Surrogate-model predictions

We ran ML-predicted r2SCAN+rVV10 on I-4 ZnIn2Se4(100) on P4/nmm SnO(001) and found that its work of separation is 0.2 J/m².